Machine-learning estimates (not simulated directly):

amorphous As89Mg6Y5 oxide; ML-r2SCAN (remark: a learned potential made the glass); energy of formation per atom -1.94 eV atom⁻¹
Ag(110)/single-layer BiOI contact; ML-r2SCAN+rVV10; unrelaxed W_sep 0.52 J/m2